Q: What does an ML model of a dielectric-dependent hybrid+SOC give for the β-Ga1.25Al0.75O3/β-Ga1.5In0.5O3 heterojunction grown on β-Al0.5Ga1.5O3(001) (remark: this method failed a lab check)?
A: The hole barrier from the first layer into the second is -0.2 eV.

Q: What does ML-r²SCAN give for CoMn2S4 [No. 12] (remark: without LO-TO splitting)?
A: The highest zone-center phonon frequency is 331 cm-1.

Task: estimate the ML-HSE06 on a learned potential's paths result for Th interstitial migration in CeTh3S8 [No. 139] (ion charge: 1, path: the easiest).
Answer: migration barrier 1.6 eV

Q: What does ML-r²SCAN give for the (2-1-12) surface plane of Er6Ca6BeSi5 [No. 157]?
A: The surface energy is 0.9 J/m2.

Task: estimate the ML-r²SCAN result for glassy W0.57Si0.29Zr0.08In0.06Ox (remark: a learned potential made the glass).
Answer: static dielectric constant 8

Q: What does ML-r²SCAN give for melt-quenched amorphous Hf–Bi–B (59 at.% Hf, 7 at.% Bi and 34 at.% B) (remark: a learned potential made the glass)?
A: The formation energy is -0.3 eV/atom.

Q: What does ML-r²SCAN give for a dilute solid solution of antimony in Hf [No. 194]?
A: The heat of solution from its element is -0.9 eV.

Q: What does ML-r²SCAN give for Sc3IrO6 [R-3]?
A: The electronic permittivity is 5.2.

Task: estimate the ML-r²SCAN result for the (100) surface of CrP2S7 [C2].
Answer: work function 6.0 eV

Task: estimate the ML-r²SCAN+rVV10 result for As2PRh3Se12 [No. 1].
Answer: mean electron effective mass 0.9 m_e

Q: What does ML-HSE give for AuSb(PO4)2 [No. 12]?
A: The predicted band gap is 2.9 eV.

Task: estimate the ML-r²SCAN+rVV10 result for Cu3HgIn2 [C2/m].
Answer: predicted band gap 0.0 eV

Task: estimate the ML-r²SCAN result for Sr3La2Si2 [C2/m].
Answer: plasma frequency 1.5 eV

Task: estimate the ML-HSE result for KVSnO4 [No. 26].
Answer: predicted band gap 3.2 eV

Q: What does ML-r²SCAN give for CaV3Ga5Pd6Au [No. 99]?
A: The plasma frequency is 2.9 eV.

Q: What does ML-r²SCAN give for Ni13Ga8Si2Au6 [No. 225]?
A: The shear modulus is 34 GPa.

Task: estimate the ML-r²SCAN result for Au3Pt deposited on amorphous HfSiO4, with 4.5 O/nm² at the interface (remark: a learned potential made the glass).
Answer: unrelaxed work of separation 1.5 J/m²

Q: What does ML-r²SCAN+rVV10 give for the PtTe2–1L-TiS3 interface?
A: The unrelaxed work of separation is 0.3 J/m².

Q: What does ML-r²SCAN give for CdZnAs4 [No. 7]?
A: The mean linear thermal expansion at 300 K is 8 ppm/K.

Q: What does ML-r²SCAN+rVV10 give for Cd(0001) on MoSi-ended Mo3Si(001) (A15 structure) (remark: this method failed a lab check)?
A: The work of separation is 2.1 J/m².

Task: estimate the ML-r²SCAN result for BaNb2O6 [C2221].
Answer: shear modulus 58 GPa

Q: What does ML-r²SCAN+rVV10 with HSE06 band edges give for P6/mmm MgB2(10-11) on C2/c Nb2O5(100) (remark: this method failed a lab check)?
A: The electron barrier is 0.3 eV.

Task: estimate the ML-HSE06+SOC result for the In0.3125Ga0.6875As0.5Sb0.5/In0.1875Al0.8125As0.75Sb0.25 heterojunction grown on InSb(110) (remark: this method failed a lab check).
Answer: electron barrier from the first layer into the second 0.6 eV

Task: estimate the ML-r²SCAN result for MgRh(SO4)2 [No. 2].
Answer: hole mass 8 m_e